Machine-learning estimates, not calculations

Task: estimate the estimated r2SCAN+rVV10 result for cubic LuPd(110)/orthorhombic LaScO3(001) (remark: this method failed a lab check: work of separation).
Answer: work per unit area to separate the interface into two free surfaces 2.3 J/m^2

Task: estimate the estimated r2SCAN+rVV10 result for zinc-blende ZnTe(100)/rhombohedral TlBiS2(10-14).
Answer: work per unit area to separate the interface into two free surfaces 0.6 J/m^2

Q: What does estimated r2SCAN+rVV10 give for anti-ThCr2Si2-type Gd2BiO2(101)/tetragonal Nb5Te4(110)?
A: The work per unit area to separate the interface into two free surfaces is 0.9 J/m^2.

Task: estimate the estimated r2SCAN+rVV10 result for cubic MgPd(100)/trigonal BiPO4(10-10) (remark: this method failed a lab check: work of separation).
Answer: work per unit area to separate the interface into two free surfaces 1.7 J/m^2

Q: What does estimated r2SCAN+rVV10 give for C15 YNi2(110)/cubic NbO(110)?
A: The work per unit area to separate the interface into two free surfaces is 2.7 J/m^2.

Q: What does estimated r2SCAN+rVV10 give for orthorhombic Cu2SnTe3(101)/trigonal CaI2(0001) (remark: this method failed a lab check: work of separation)?
A: The work per unit area to separate the interface into two free surfaces is 0.2 J/m^2.

Task: estimate the estimated r2SCAN+rVV10 result for Sr(001) bonded to MnP-type PtSi(011) (remark: this method has passed no lab check, and failed one on pairs that react).
Answer: reversible work per unit area to separate the interface into two free surfaces 2.2 J/m^2

Task: estimate the estimated r2SCAN+rVV10 result for Re(0001) bonded to Sr-terminated cubic perovskite-type SrVO3(001) (remark: this method has passed no lab check, and failed one on pairs that react).
Answer: reversible work per unit area to separate the interface into two free surfaces 1.2 J/m^2

Task: estimate the estimated r2SCAN+rVV10 result for cubic Rb2S(111)/rhombohedral RhF3(01-12).
Answer: work per unit area to separate the interface into two free surfaces 1 J/m^2

Q: What does estimated r2SCAN+rVV10 give for tetragonal W5Si3(110)/bcc V(110)?
A: The work per unit area to separate the interface into two free surfaces is 5.2 J/m^2.

Q: What does estimated r2SCAN+rVV10 give for rock-salt LiI(100)/hexagonal InN(11-20)?
A: The work per unit area to separate the interface into two free surfaces is 1.2 J/m^2.

Task: estimate the estimated r2SCAN+rVV10 result for monoclinic Ni3Sn4(001)/tetragonal Ta2Si(101).
Answer: work per unit area to separate the interface into two free surfaces 2.8 J/m^2

Q: What does estimated r2SCAN+rVV10 give for P4/mbm YB4(001) on Pm-3m K3OI(100) (remark: this method failed a lab check: work of separation)?
A: The work per unit area to separate the interface into two free surfaces is 3.5 J/m^2.

Q: What does estimated r2SCAN+rVV10 give for tetragonal V3B2(110)/tetragonal HfH2(101)?
A: The work per unit area to separate the interface into two free surfaces is 3.6 J/m^2.

Q: What does estimated r2SCAN+rVV10 give for cubic ZrRh3(100)/L10 NbIr(101)?
A: The work per unit area to separate the interface into two free surfaces is 4.8 J/m^2.

Task: estimate the estimated r2SCAN+rVV10 result for cubic RhSi(110)/cubic LaSb(100).
Answer: work per unit area to separate the interface into two free surfaces 1.5 J/m^2

Task: estimate the estimated r2SCAN+rVV10 result for orthorhombic Sr2Nb2O7(010)/cubic InSb(110).
Answer: work per unit area to separate the interface into two free surfaces 0.3 J/m^2

Q: What does estimated r2SCAN+rVV10 give for trigonal CaZn2P2(0001)/cubic CaSe(100)?
A: The work per unit area to separate the interface into two free surfaces is 0.6 J/m^2.

Task: estimate the estimated r2SCAN+rVV10 result for rhombohedral Sb(0001)/tetragonal HfO2(100) (remark: this method failed a lab check: work of separation).
Answer: work per unit area to separate the interface into two free surfaces 0.5 J/m^2

Q: What does estimated r2SCAN+rVV10 give for P63/mmc Co(0001) on P63/mmc MoSe2(0001) (remark: this method failed a lab check: work of separation)?
A: The work per unit area to separate the interface into two free surfaces is 1.1 J/m^2.

Q: What does estimated r2SCAN+rVV10 give for rhombohedral Ni3C(11-23)/B2 ErMg(100)?
A: The work per unit area to separate the interface into two free surfaces is 4 J/m^2.

Task: estimate the estimated r2SCAN+rVV10 result for orthorhombic FeAl6(001)/δ-Ni2Si(001).
Answer: work per unit area to separate the interface into two free surfaces 3.4 J/m^2

Task: estimate the estimated r2SCAN+rVV10 result for Pnma MoGe2(001) on Cc Cu2GeSe3(010) (remark: this method failed a lab check: work of separation).
Answer: work per unit area to separate the interface into two free surfaces 1.9 J/m^2

Q: What does estimated r2SCAN+rVV10 give for Cmcm BaZnOS(001) on Pnnm InS(010)?
A: The work per unit area to separate the interface into two free surfaces is 0.8 J/m^2.